Output of a DFT surrogate for known or invented materials (not simulated directly)

Crystal & Functional & Remark & Valence offset (film less substrate) [eV] \\
\hline
cubic CaO (100)/orthorhombic CaH$_2$ (100) heterojunction & ML-r²SCAN+rVV10 with HSE06 band edges & - & -0.57 \\
F-43m InP(110) on Fm-3m ScN(100) & ML-r²SCAN+rVV10 with HSE06 band edges & - & -0.13 \\
cubic Ar (100)/tetragonal AgTcO$_4$ (001) heterojunction & ML-r²SCAN+rVV10 with HSE06 band edges & - & -3.42 \\
tetragonal Bi$_2$OS$_2$ (001)/rhombohedral TlBiS$_2$ (0001) heterojunction & ML-r²SCAN+rVV10 with HSE06 band edges & - & -1.13 \\
tetragonal Si$_3$Ge (112) [diamond structure (110)]/orthorhombic ScAlN$_2$ (010) [wurtzite (10-10)] heterojunction, fit 2 & ML-r²SCAN+rVV10 with HSE06 band edges & - & 2.49 \\
orthorhombic CuSbS$_2$ (100)/rhombohedral NaHF$_2$ (01-12) heterojunction & ML-r²SCAN+rVV10 with HSE06 band edges & - & 5.14 \\
monoclinic Cu$_2$SiS$_3$ (010)/cubic SrF$_2$ (110) heterojunction & ML-r²SCAN+rVV10 with HSE06 band edges & - & 4.97 \\
Pnma Ca2Si(100) on P4mm BaTiO3(210) & ML-r²SCAN+rVV10 with HSE06 band edges & - & 3.25 \\
cation-ordered rock-salt Li$_3$NbO$_4$ (110)/monoclinic ScNbO$_4$ (110) heterojunction, fit 4 & ML-r²SCAN+rVV10 with HSE06 band edges & - & 0.02 \\
P41212 SiO2(001) on P-3m1 La2O2Se(01-11) & ML-r²SCAN+rVV10 with HSE06 band edges & - & -3.06 \\
cubic GaAs (111)B/apatite Ca$_5$P$_3$O$_{12}$F (0001) heterojunction & ML-r²SCAN+rVV10 with HSE06 band edges & - & 3.67 \\
tetragonal SnO$_2$ (100)/rhombohedral KYS$_2$ (10-11) heterojunction & ML-r²SCAN+rVV10 with HSE06 band edges & - & -2.21 \\
rhombohedral NaInS$_2$ (10-11)/tetragonal NiSi$_3$P$_4$ (100) heterojunction & ML-r²SCAN+rVV10 with HSE06 band edges & - & -1.64 \\
Cmcm Ca3VN3(010) on Fm-3m BaS(100) & ML-r²SCAN+rVV10 with HSE06 band edges & - & 1.61 \\
orthorhombic Ag$_2$BaSnS$_4$ (001)/P-AuBr (001) heterojunction & ML-r²SCAN+rVV10 with HSE06 band edges & - & 0.74 \\
Fd-3m MgAl2O4(100) on Pnma BaCO3(101) & ML-r²SCAN+rVV10 with HSE06 band edges & - & -0.47 \\
P42/mnm MgF2(110) on P3121 BiPO4(10-10) & ML-r²SCAN+rVV10 with HSE06 band edges & - & -2.04 \\
rhombohedral KDyS$_2$ (10-14)/B3 BeTe (110) heterojunction & ML-r²SCAN+rVV10 with HSE06 band edges & 4f levels left out & -1.21 \\
monoclinic MgV$_2$O$_6$ (10-1)/orthorhombic SiS$_2$ (010) heterojunction & ML-r²SCAN+rVV10 with HSE06 band edges & - & -1.89 \\
orthorhombic HfGeTe$_4$ (010)/orthorhombic perovskite KNbO$_3$ (010) heterojunction, fit 3 & ML-r²SCAN+rVV10 with HSE06 band edges & - & 2.90 \\
wolframite-type InNbO$_4$ (110)/trigonal SiO$_2$ (01-11) heterojunction & ML-r²SCAN+rVV10 with HSE06 band edges & - & 0.22 \\
β-TeO$_3$ (01-12)/tetragonal SrMoO$_4$ (001) heterojunction & ML-r²SCAN+rVV10 with HSE06 band edges & - & -0.79 \\
tetragonal Ag$_2$BaGeS$_4$ (001)/tetragonal SnO$_2$ (100) heterojunction & ML-r²SCAN+rVV10 with HSE06 band edges & - & 3.00 \\
stannite-type Cu$_2$CdSnTe$_4$ (101)/cubic CaO (100) heterojunction & ML-r²SCAN+rVV10 with HSE06 band edges & - & 1.69 \\